Machine-learning estimates for known or invented materials (not first-principles results).

formula & space group & method & shear modulus [GPa] \\
\hline
Al2Fe2Ga & Immm, no. 71 & ML-DFT (r2SCAN) & 66 \\
Sc4AgGa2Al & R-3m, no. 166 & ML-DFT (r2SCAN) & 38.5 \\
Al14HgGe7S8 & P-1, no. 2 & ML-r²SCAN+rVV10 & 31.0 \\
Pd5Fe3 & Cmmm, no. 65 & ML-DFT (r2SCAN) & 60 \\
CaMgZr6C4N4 & I-4m2, no. 119 & ML-DFT (r2SCAN) & 157 \\
VCo4Cu5 & P4/mmm & ML-DFT (r2SCAN) & 72 \\
Fe2P3O10Cl & P-1, no. 2 & ML-DFT (r2SCAN) & 27.6 \\
Nb15Ti & Cm & ML-DFT (r2SCAN) & 26.4 \\
Sr2Sn3O8 & P63mc & ML-DFT (r2SCAN) & 32.1 \\
RbAuUSeS2 & Cmcm, no. 63 & ML-r²SCAN+rVV10 & 19.9 \\
HoHf3Ta3Cu3 & I4/mmm, no. 139 & ML-DFT (r2SCAN) & 54 \\
Ba3Ag2Zn & I-4m2, no. 119 & ML-DFT (r2SCAN) & 9.7 \\
MnAl3SiRh3 & C2/m, no. 12 & ML-DFT (r2SCAN) & 86 \\
BiIr2Ge2O9 & P1, no. 1 & ML-r²SCAN+U+rVV10 & 67 \\
Sc4CoNi & C2/c & ML-DFT (r2SCAN) & 18.3 \\
TbV4S12 & Im-3m, no. 229 & ML-DFT (r2SCAN) & 25.7 \\
NiPt5Cu6 & Immm, no. 71 & ML-DFT (r2SCAN) & 65 \\
Ti4CO5 & C2/m, no. 12 & ML-r²SCAN+rVV10 & 84 \\
ScMnCoSi2 & P4/nmm, no. 129 & ML-DFT (r2SCAN) & 85 \\
Co4Ni16OsAg19 & I4, no. 79 & ML-DFT (r2SCAN) & 47.0 \\
MgGa2Be2 & P-3m1, no. 164 & ML-r²SCAN+rVV10 & 38.5 \\
YPdPtAl & P-6m2 & ML-DFT (r2SCAN) & 42.5 \\
PmTl6Po3Br21 & P21/c, no. 14 & ML-r²SCAN+rVV10 & 7.5 \\
PaTiB6Mo2 & C2/m, no. 12 & ML-DFT (r2SCAN) & 199 \\
HfTa3CoRh & P4/nmm, no. 129 & ML-DFT (r2SCAN) & 69 \\
CuCdAsO4 & P21/c & ML-DFT (r2SCAN) & 24.2 \\
CsTi3Si4NO13 & Cm & ML-DFT (r2SCAN) & 51 \\
K3YSc2S6 & C2/m, no. 12 & ML-DFT (r2SCAN) & 33.3 \\
NaLiPbSnBi6 & P21/m, no. 11 & ML-r²SCAN+rVV10 & 11.8 \\
Ge2B2O7 & C2/m, no. 12 & ML-DFT (r2SCAN) & 120 \\
Na2Ca4PtRhO12 & Cmm2, no. 35 & ML-DFT (r2SCAN) & 42.9 \\
K2Mg3Se4 & Cm, no. 8 & ML-r²SCAN+rVV10 & 13.8 \\